# Predictions of a model fitted to DFT (not first-principles results)

We ran ML-r²SCAN on Ca3Cd3WSO12 [P21/c] and found that its electronic part of the relative permittivity at the r²SCAN level is 4.1.

When Fe(H2PS2)3 [R-3] is calculated with ML-HSE06, the optical permittivity ε_opt is 4.8.

When Ga2OF4 [Cc] is calculated with ML-r²SCAN, the electronic part of the relative permittivity at the r²SCAN level is 2.6.

When zinc diselenide [Pa-3] is calculated with ML-r2SCAN and r2SCAN+rVV10, the optical permittivity ε_opt is 10.

We ran ML-r²SCAN on Yb2MgF8 [Cmc21] and found that its optical permittivity ε_opt is 2.5.

We ran ML-r²SCAN on NiSi64 [R-3m] and found that its electronic part of the relative permittivity at the r²SCAN level is 13.

When HfSiPdPt3O12 [P4/nmm] is calculated with ML-r2SCAN and PBEsol+U, the optical permittivity ε_opt is 10.

We ran ML-r2SCAN and PBEsol+U on BaScCrS4 [P2/c] and found that its optical permittivity ε_opt is 7.9.

We ran ML-HSE06, on the structure from r2SCAN on Ti2NbVO8 [C222] and found that its electronic contribution to the relative permittivity at the HSE06 level is 5.4.

When KLaSi2O6 [Pmn21] is calculated with ML-r²SCAN, the electronic part of the relative permittivity at the r²SCAN level is 2.8.

When InZnPO [R-3m] is calculated with ML-r²SCAN, the electronic part of the relative permittivity at the r²SCAN level is 8.

When SrAl2Ti2O8 [C2/c] is calculated with ML-HSE06, the optical permittivity ε_opt is 2.8.

We ran ML-r²SCAN on BaAl2ZrO6 [Pbcn] and found that its optical permittivity ε_opt is 3.3.

When NiGaCoO4 [Imma] is calculated with ML-HSE06, the optical permittivity ε_opt is 4.7.

We ran ML-HSE06 on Lu2NiO4 [Fd-3m] and found that its optical permittivity ε_opt is 3.9.

We ran ML-r²SCAN on K4Cu4OCl10 [C2/c] and found that its optical permittivity ε_opt is 3.1.

When SnP4O11 [Cmce] is calculated with ML-HSE06, the optical permittivity ε_opt is 2.6.

We ran ML-r²SCAN on lithium thioindate [I41/amd] and found that its electronic part of the relative permittivity at the r²SCAN level is 6.8.

We ran ML-r²SCAN on C30H18N6 [Cmm2] and found that its electronic part of the relative permittivity at the r²SCAN level is 3.1.

We ran ML-HSE06 on Li4Mg2CdNb2S9 [C2/m] and found that its optical permittivity ε_opt is 7.3.

We ran ML-r2SCANh on ordered ZnSe0.5Te0.5 [P-4m2] and found that its optical permittivity ε_opt is 6.8.

When Ba2CaO3 [Immm] is calculated with ML-HSE06, the optical permittivity ε_opt is 3.7.

When Li2Sn(OH)6·2H2O [P21/c] is calculated with ML-HSE06, the optical permittivity ε_opt is 2.4.

When Ca2Zr7O16 [I4/m] is calculated with ML-r²SCAN, the optical permittivity ε_opt is 4.5.